# Values estimated by a neural network (not simulated directly)

According to ML-r2SCAN, the (101) face of AgCa$_4$Ga [P4/mmm] has an electron work function of 2.79 eV. At the ML-r2SCAN level, the (001) face of LiSn$_6$Zn [P4/mmm] shows an electron work function of 4.10 eV. At the ML-PBEsol level, C$_5$OTi$_6$ [C2/m] shows a heat of formation of -1.27 eV/atom. At the ML-r2SCAN level, the (10-10) face of La$_2$Mn$_3$Sb$_7$Si$_9$ [P-6] shows a surface energy of 0.65 J/m2.